Surrogate-model predictions

* monoclinic hafnium oxide, Li at an interstitial site paired with F at an interstitial site (Li_i–F_i): estimated DFT-HSE06 pairing energy (> 0 is attractive) for (F_i-Li_i)⁺¹ formed from F_i⁰ + Li_i⁺¹ 0.45 eV